Compound; Symmetry; Theory; Result
NaI(100) [Fm-3m]/HgCdTe2(100) [P-4m2] [zincblende (110)] stack; -; ML-r2SCAN+rVV10; closest atomic contact across the interface 3.21 Å
RbW2Se6; C2/m; ML-r²SCAN; Poisson's ratio ν 0.288
MoGa2Ag; P4/mmm; ML-r²SCAN; dip reflectance 42.8 %
PbSe(110) [Fm-3m]/Ba3As2O8(0001) [R-3m] stack; -; ML-r2SCAN+rVV10; interface dipole 1.85 eV
Li4PtAl5; P4/mmm; ML-r²SCAN; longitudinal sound velocity 5.74 km s⁻¹
Er3PdSn3; I-4; ML-r²SCAN; ε2^inter(0.5 eV) 47
InAlP2S6; C2/m; ML-r²SCAN; specific heat at constant volume at 298 K 0.539 J/g·K
Mg3Al3Co3Ni4Pt5; P-4m2; ML-r²SCAN; magnetization 0.317 T